Calculated results with some random noise added

With approximate HSE06 hybrid DFT, we obtain for an oxygen–hydrogen defect pair (O_N–Hᵢ) in sinoite (disilicon dinitride oxide) (remark: the host may rearrange around O_N–H_i(-2)) a binding energy Eb for O_N[1-] + Hᵢ[1-] ⇌ (O_N–Hᵢ)[2-] (isolated defects minus complex) of 0.24 eV.
Calculations on a magnesium–strontium defect pair (Mg_Hf–Sr_Hf) in polar orthorhombic hafnia (space group Pca2₁) with approximate HSE06 hybrid DFT yield a binding energy Eb for Mg_Hf[2-] + Sr_Hf[2-] ⇌ (Mg_Hf–Sr_Hf)[4-] (isolated defects minus complex) of -0.72 eV.
With approximate r2SCAN meta-GGA, we obtain for diffusion of interstitial nitrogen in hcp cobalt a migration energy for two-dimensional diffusion in the (0 0 1) plane of 1.35 eV.
Calculations on Pt migration by the vacancy mechanism in Ni (space group Fm-3m) (fcc, on Ni's site, paired with a vacancy of Ni) with approximate r2SCAN meta-GGA yield a 3D migration barrier of 1.35 eV.